Estimates from a network trained on simulations for possibly hypothetical materials

ML-r2SCAN+rVV10 with HSE06 band edges gives P63/mmc Tb(0001) on I41/amd ZrSiO4(110) (remark: this method failed a lab check; 4f levels left out) an electron barrier of 1.20 eV.
ML-r2SCAN+rVV10 with HSE06 band edges predicts that hexagonal Ti(10-10)/pyrochlore Lu2Sn2O7(110) (remark: this method failed a lab check) has an electron barrier of 0.60 eV.
ML-r2SCAN+rVV10 with HSE06 band edges gives hexagonal Cr2AlC(0001)/cubic Li2Te(111) (remark: this method failed a lab check) an electron barrier of 0.35 eV.
ML-r2SCAN+rVV10 with HSE06 band edges predicts that Pm-3m Pd3Sn(100) on P-3m1 Er2O2Se(0001) (remark: this method failed a lab check; 4f levels left out) has an electron barrier of 2.05 eV.
ML-r2SCAN+rVV10 with HSE06 band edges predicts that fcc Au(110)/rhombohedral NaInS2(10-14) (remark: this method failed a lab check) has an electron barrier of 0.65 eV.
ML-r2SCAN+rVV10 with HSE06 band edges gives hcp Os(10-10)/orthorhombic BiInO3(110) (remark: this method failed a lab check) an electron barrier of 1.89 eV.
ML-r2SCAN+rVV10 with HSE06 band edges predicts that fcc Al(111)/cubic PbS(100) (remark: this method failed a lab check) has an electron barrier of -0.22 eV.
ML-r2SCAN+rVV10 with HSE06 band edges predicts that fcc Ag(111)/spinel MgIn2S4(100) (remark: this method failed a lab check) has an electron barrier of 0.36 eV.
ML-r2SCAN+rVV10 with HSE06 band edges gives orthorhombic CuTe(001)/orthorhombic InGaN2(100) [wurtzite (11-20)] (remark: this method failed a lab check) an electron barrier of 0.83 eV.
ML-r2SCAN+rVV10 with HSE06 band edges gives cubic Pd3Sn(111)/cubic Sc2O3(100) (remark: this method failed a lab check) an electron barrier of 2.61 eV.
ML-r2SCAN+rVV10 with HSE06 band edges predicts that fcc Ni(100)/tetragonal BaSrTi2O6(110) [perovskite (100)] (remark: this method failed a lab check) has an electron barrier of 0.34 eV.
ML-r2SCAN+rVV10 with HSE06 band edges predicts that AlB2-type YbSi2(11-20)/InSe(0001) [P6_3/mmc] (remark: this method failed a lab check) has an electron barrier of -0.38 eV.
ML-r2SCAN+rVV10 with HSE06 band edges predicts that δ-Ni2Si(001)/cubic BeS(110) (remark: this method failed a lab check) has an electron barrier of 1.74 eV.
ML-r2SCAN+rVV10 with HSE06 band edges predicts that bcc W(110)/trigonal BaZnO2(0001) (remark: this method failed a lab check) has an electron barrier of 0.92 eV.
ML-r2SCAN+rVV10 with HSE06 band edges gives C49 ZrSi2(021)/trigonal SnSe2(0001) (remark: this method failed a lab check) an electron barrier of 0.19 eV.
ML-r2SCAN+rVV10 with HSE06 band edges predicts that rhombohedral Y2C(0001)/cubic PbSe(100) (remark: this method failed a lab check) has an electron barrier of -0.19 eV.
ML-r2SCAN+rVV10 with HSE06 band edges predicts that orthorhombic V3B4(001)/tetragonal FeF2(101) (remark: this method failed a lab check) has an electron barrier of 2.08 eV.
ML-r2SCAN+rVV10 with HSE06 band edges gives cubic Fe(110)/tetragonal ZrO2(001) (remark: this method failed a lab check) an electron barrier of 1.20 eV.
ML-r2SCAN+rVV10 with HSE06 band edges predicts that α2-Ti3Al(10-10)/cubic CdTe(110) (remark: this method failed a lab check) has an electron barrier of -0.02 eV.
ML-r2SCAN+rVV10 with HSE06 band edges predicts that tetragonal HfSiS(001)/cubic Gd2O3(110) (remark: this method failed a lab check; 4f levels left out) has an electron barrier of 3.12 eV.
ML-r2SCAN+rVV10 with HSE06 band edges predicts that cubic Mo3Ge(100)/orthorhombic SrCaSi(001), coincidence cell 3 (remark: this method failed a lab check) has an electron barrier of 0.46 eV.
ML-r2SCAN+rVV10 with HSE06 band edges predicts that fcc Au(111)/tetragonal BiOF(001) (remark: this method failed a lab check) has an electron barrier of 1.53 eV.
ML-r2SCAN+rVV10 with HSE06 band edges predicts that C2/m Pt3Si(10-1) on C2/c PrNbO4(010) (remark: this method failed a lab check; 4f levels left out) has an electron barrier of 1.31 eV.
ML-r2SCAN+rVV10 with HSE06 band edges predicts that tetragonal YB4(100)/rhombohedral CdCl2(0001) (remark: this method failed a lab check) has an electron barrier of 0.39 eV.
ML-r2SCAN+rVV10 with HSE06 band edges predicts that NaTl-type LiGa(110)/cubic PbSe(110) (remark: this method failed a lab check) has an electron barrier of -0.39 eV.
ML-r2SCAN+rVV10 with HSE06 band edges gives P6/mmm TaB2(0001) on F-43m BAs(110) (remark: this method failed a lab check) an electron barrier of 1.23 eV.
ML-r2SCAN+rVV10 with HSE06 band edges gives hexagonal Co(10-10)/cubic Ar(100) (remark: this method failed a lab check) an electron barrier of 3.76 eV.
ML-r2SCAN+rVV10 with HSE06 band edges predicts that hexagonal Pr(0001)/pyrite-type PtAs2(100) (remark: this method failed a lab check; 4f levels left out) has an electron barrier of 0.32 eV.
ML-r2SCAN+rVV10 with HSE06 band edges gives α2-Ti3Al(10-10)/orthorhombic Ca2Sn(100) (remark: this method failed a lab check) an electron barrier of 0.13 eV.
ML-r2SCAN+rVV10 with HSE06 band edges predicts that cubic MgAu(110)/orthorhombic CaH2(001) (remark: this method failed a lab check) has an electron barrier of 1.40 eV.
ML-r2SCAN+rVV10 with HSE06 band edges gives fluorite-type PrH2(110)/trigonal HfS2(0001) (remark: this method failed a lab check; 4f levels left out) an electron barrier of 0.25 eV.
ML-r2SCAN+rVV10 with HSE06 band edges gives hexagonal Zr(0001)/tetragonal YPO4(110) (remark: this method failed a lab check) an electron barrier of 2.31 eV.